These calculated values have been blurred a little, so none is exact

Compound, Symmetry, System, Theory, Remark, Result
monoclinic HfO2, P21/c, Lu occupying one Hf site adjacent to substitutional S on the O site, approximate HSE06, the host may rearrange around Lu_Hf–S_O(+5); Lu_Hf–S_O(+5) may not be converged; a level of Lu_Hf–S_O may be missing, +5/+3 thermodynamic level below the CBM 4.54 eV
monoclinic ZrO2, -, La on the Zr sublattice and Si on the Zr sublattice side by side, approximate HSE06, the host may rearrange around La_Zr–Si_Zr(+1); the host may rearrange around La_Zr–Si_Zr(+2), depth of the +2/+1 level below the CBM 4.93 eV
"Hf0.5Zr0.5O2 in hafnia's polar orthorhombic form, with Hf and Zr in alternate (001) planes", -, F_O-La_Hf pair, approximate HSE06, -, -1/-2 transition level relative to the CBM (downward) 0.88 eV
Cu2O, Pn-3m, Cl_O-Na_Cu pair, approximate HSE06, Cl_O–Na_Cu(-1) has rearranged away from the named sites, distance of the +1/-1 level below the conduction band 0.62 eV
low quartz (SiO2), -, H_i interstitial beside the O vacancy, approximate HSE06, v_O–H_i(+3) is lower with its parts further apart; v_O–H_i(+3) may not be converged, energy of the +3/+1 transition below the conduction band bottom 6.04 eV
α-Al2O3, -, nearest-neighbor pair of a Cu atom at an interstitial site and Ca on the Al site, approximate HSE06, Ca_Al–Cu_i(+3) may not be converged, ε(+3/+2) measured down from the conduction band edge 8 eV
alpha-quartz GeO2, P3121, Ti on Ge's site, approximate HSE06, -, E_C − ε(+1/0) 5.06 eV
hexagonal GaN, -, complex of Mn in place of one Ga atom and a Be interstitial, approximate HSE06, -, E_C − ε(+3/+2) 3.3 eV